A fitted model's guesses

crystal  method  remark  density [g/cm³]
glassy Si$_{30.7}$Al$_{7.9}$Sr$_{2.9}$O$_{23.4}$N$_{35.1}$  ML-r2SCAN+rVV10  a learned potential made the glass  3.03
glassy tantalum silicon titanium oxide (Ta$_{0.73}$Si$_{0.14}$Ti$_{0.13}$O$_{2.365}$)  ML-r2SCAN+rVV10  a learned potential made the glass  6.41
glassy Ge-Se-Te (34 at.% Se and 32 at.% Te, balance Ge)  ML-r2SCAN+rVV10  a learned potential made the glass  4.84
amorphous Si52Zr30Mg18 oxide  ML-r2SCAN+rVV10  a learned potential made the glass  3.41
glassy Hf-Al-La-O (cation ratio Hf:Al:La = 84:9:7)  ML-r2SCAN+rVV10  a learned potential made the glass  8.82
glassy niobium tin indium oxide (Nb$_{0.5}$Sn$_{0.36}$In$_{0.14}$O$_{2.18}$)  ML-r2SCAN+rVV10  a learned potential made the glass  5.48
glassy aluminum zirconium silicon hafnium oxide (Al$_{0.46}$Zr$_{0.21}$Si$_{0.17}$Hf$_{0.16}$O$_{1.77}$)  ML-r2SCAN+rVV10  a learned potential made the glass  4.72
glassy Al$_{21.7}$Si$_{17.1}$O$_{50.2}$N$_{11}$  ML-r2SCAN+rVV10  a learned potential made the glass  2.86
non-crystalline Fe-Si-Ta-P (14 at.% Si, 13 at.% Ta and 6 at.% P, balance Fe)  ML-r²SCAN  a learned potential made the glass  8.81
glassy S-Te-Ta-Se (29 at.% Te, 22 at.% Ta and 11 at.% Se, balance S)  ML-r2SCAN+rVV10  a learned potential made the glass  5.83
glassy Se-As-Te (15 at.% As and 8 at.% Te, balance Se)  ML-r2SCAN+rVV10  a learned potential made the glass  4.43
amorphous Si76Ti24 oxide  ML-r2SCAN+rVV10  a learned potential made the glass  2.45